# A fitted model's guesses for real and hypothetical materials (not calculations)

PbNi7O12 in Im-3 by ML-r2SCAN+U → K0 206 GPa
amorphous Zr62Ge38 oxide by ML-r2SCAN+rVV10 (remark: a learned potential made the glass) → formation energy -2.92 eV atom⁻¹
FeCu3Zn4 in P4/mmm, (001) surface by ML-r2SCAN → surface energy per unit area 1.47 J m⁻²
Pb(111) on a Sr-terminated SrSnO3(010) substrate by ML-r2SCAN+rVV10 (remark: this method failed a lab check) → work of separation 0.52 J m⁻²